Estimates for ideal, clean interfaces

cubic Th(110)/orthorhombic K2PtS2(011) interface by estimated r2SCAN+rVV10 (remark: this method failed a lab check: work of separation) => work of separation W_sep 0.83 J/m2
hexagonal Ni3N(11-21)/cubic LaH2(111) interface by estimated r2SCAN+rVV10 => work of separation W_sep 2.77 J/m2
I4/mcm CoSn2(110) on I4/mmm TiAl3(001) by estimated r2SCAN+rVV10 => work of separation W_sep 2.46 J/m2
tetragonal ZrH2(112)/orthorhombic VB(111) interface by estimated r2SCAN+rVV10 => work of separation W_sep 3.14 J/m2
Fd-3m PrMg2(111) on Fm-3m Rb2O(111) by estimated r2SCAN+rVV10 (remark: this method failed a lab check: work of separation) => work of separation W_sep 0.65 J/m2
F-43m BN(110) on P21/m ZrS3(001) by estimated r2SCAN+rVV10 => work of separation W_sep 0.43 J/m2
rhombohedral Ni3C(11-23)/cubic YMg(110) interface by estimated r2SCAN+rVV10 => work of separation W_sep 3.56 J/m2
Fm-3m Cu(111) on Pm-3m ScPd3(110) by estimated r2SCAN+rVV10 => work of separation W_sep 3.27 J/m2
P6/mmm ZrB2(10-11) on Fd-3m ZrW2(110) by estimated r2SCAN+rVV10 => work of separation W_sep 4.7 J/m2
P63/mmc Hf(0001) on R-3m Pt3Te4(0001) by estimated r2SCAN+rVV10 => work of separation W_sep 2.25 J/m2
cubic Co(111)/tetragonal FeNi(100) interface by estimated r2SCAN+rVV10 => work of separation W_sep 4.63 J/m2
P63/mcm Hf5Ge3(10-10) on Fm-3m LuS(100) by estimated r2SCAN+rVV10 => work of separation W_sep 2.29 J/m2
cubic Pd(100)/cubic NdB6(111) interface by estimated r2SCAN+rVV10 => work of separation W_sep 3.11 J/m2
tetragonal AlInP2(112) [zincblende (110)]/tetragonal PbTiO3(100) interface by estimated r2SCAN+rVV10 => work of separation W_sep 1.03 J/m2
hexagonal MoP(10-10)/cubic Cs(100) interface by estimated r2SCAN+rVV10 => work of separation W_sep 1.09 J/m2
Pm-3m Ni3Si(100) on Im-3m V(100) by estimated r2SCAN+rVV10 => work of separation W_sep 4.95 J/m2